Rough figures, taken from calculations and perturbed at random.

The predicted association energy for Ti_Si^{×} + H_i^{•} -> (Ti_Si–H_i)^{•} (positive = bound) for Ti on Si's site next to interstitial H in 4H-SiC (P63mc), using approximate hybrid DFT (HSE06), is about 0.73 eV.
We report the approximate DFT (r2SCAN) association energy for Cl_S^{•} + Na_Zn′ -> (Cl_S–Na_Zn)^{×} (positive = bound) for the Cl–Na complex (Cl_S–Na_Zn) in zinc-blende ZnS as 0.87 eV.
In this work, the association energy for Fermi level at the conduction band minimum (positive = bound) for the B–B complex (B_Si–B_Si) in sinoite (disilicon dinitride oxide) at the approximate hybrid DFT (HSE06) level is -0.81 eV.
The association energy for C_O^{••} + Ca_Hf′′ -> (C_O–Ca_Hf)^{×} (positive = bound) for the C–Ca complex (C_O–Ca_Hf) in monoclinic hafnium oxide, according to approximate PBE0, is about 2.0 eV.
Modelling the Ga–Mg complex (Ga_Si–Mg_Si) in 4H-silicon carbide with approximate DFT (r2SCAN), one finds that the association energy for Ga_Si′ + Mg_Si′ -> (Ga_Si–Mg_Si)′′ (positive = bound) is about -0.48 eV.
Note that the approximate DFT (r2SCAN) association energy for Mg_Si′′ + Li_i^{•} -> (Mg_Si–Li_i)′ (positive = bound) for the Mg–Li complex (Mg_Si–Li_i) in quartz (silica) (P3221) is 2.84 eV.
If you need the association energy for Fermi level in the middle of the gap (positive = bound) for the Be–Sn complex (Be_In–Sn_In) in zinc-blende indium phosphide, approximate hybrid DFT (HSE06) gives about 0.5 eV.
Here the association energy for C_N′ + Sc_Ga^{×} -> (C_N–Sc_Ga)′ (positive = bound) for the C–Sc complex (C_N–Sc_Ga) in hexagonal gallium nitride is given by approximate DFT (r2SCAN) as -0.8 eV.
According to approximate DFT (r2SCAN), the association energy for Ga_Al^{×} + O_N′ -> (Ga_Al–O_N)′ (positive = bound) for the Ga–O complex (Ga_Al–O_N) in wurtzite aluminum nitride (P63mc) equals 1.22 eV.
If approximate DFT (r2SCAN) is used for the Zn–O complex (Zn_Si–O_i) in silicon-I, the resulting association energy for Zn_Si′ + O_i^{×} -> (Zn_Si–O_i)′ (positive = bound) is 0.55 eV.
